Estimated by a model fitted to DFT

| compound | symmetry | case | theory | remark | result |
|---|---|---|---|---|---|
| A-type lanthanum oxide | - | (N_O + Na_La) complex | ML-HSE06 | - | binding energy (positive if they attract) (N_O(+5) + Na_La(-2) → N_O–Na_La(+3)) 2.61 eV |
| cubic magnesium oxide | Fm-3m | (P_Mg + C_i) complex | estimated HSE06 | shallow levels aren't counted | transition level above valence band (-2/-3) 6.05 eV |